Predictions of a model fitted to DFT (not first-principles results)

Within ML-r2SCAN+rVV10, 1L InSe contacted by Mo(110) is found to have an energy per unit area to separate the interface into unrelaxed slabs of 4.1 J/m^2. Within ML-r2SCAN, B4 Cl30 Cs12 F16 Mg2 Zn9 (space group I4/mmm, tetragonal) is found to have an electron effective mass m* of 0.6 m0. Within ML-r2SCAN+rVV10 with HSE06 band edges, a CaHI(001)/ZrSe3(001) stack is found to have a valence-band edge of CaHI above that of ZrSe3 of -0.9 eV. Within ML-r2SCAN+U, Cu2 Mg3 O5 (space group C2/m, monoclinic) is found to have a formation energy from the elements of -2.1 eV per atom. Within ML-r2SCAN with HSE06 band edges, Sn-site Al in Mg1 Sb2 Sn1 (space group I-42d, tetragonal) (in the growth that favours it most) (remark: further charges may be stable) is found to have a midgap formation energy of 0.2 eV. Within ML-r2SCAN, ScHf2BiN (space group P4/mmm) is found to have a bare plasma frequency ωpl of 4.2 eV. Within ML-r2SCAN+D3, glassy silicon-arsenic-sulfur (6 at.% Si, 21 at.% As and 73 at.% S) (remark: a learned potential made the glass) is found to have an energy of formation (E_form) of -0.1 eV per atom. Within ML-r2SCAN, the (3 3 1) face of Pd1 Rh1 Sc2 (space group Fm-3m, cubic) is found to have an E_surf of 1.5 J/m^2. Within ML-r2SCAN+rVV10, glassy Ge18.8Al17.4O63.8 (remark: a learned potential made the glass) is found to have a Young's modulus of 97 GPa. Ac3Al5SnO14 (space group P21/m) was studied in ML-r2SCAN, where its directionally averaged lattice thermal conductivity κl at 300 K for a monoisotopic composition (Peierls–Boltzmann equation, r2SCAN) equals 3 W/m-K. amorphous Mg70Al22Ti8 oxide was studied in ML-r2SCAN (remark: a learned potential made the glass), where its predicted electronic gap counting tail states equals 3.4 eV. Within ML-PBEsol, Mo5 Si1 Te4 (space group I4/m, tetragonal) is found to have a modulus of rigidity of 20 GPa.